Estimates from a network trained on simulations for possibly hypothetical materials

With ML-r²SCAN, we obtain for Mg$_2$FeMn$_3$N$_6$ (magnesium iron manganese nitride) (space group P2/m, No. 10) a Young's modulus of 327 GPa.
With ML-r²SCAN, we obtain for Sr$_3$Sc$_2$MoO$_9$ (strontium scandium molybdenum oxide) (space group P$\bar{3}$m1, No. 164) a transverse sound speed of 4.18 km/s.
Calculations on the Fe-Ni-Ag compound Fe$_2$Ni$_2$Ag (space group C2/m, No. 12) with ML-r²SCAN yield an elastic constant (C33) of 246 GPa.
With ML-r²SCAN, we obtain for Zr$_3$AuIn$_3$Ge$_2$ (zirconium gold indium germanide) (space group P$\bar{6}$2m, No. 189) an interband ε2 (3 eV) of 19.4.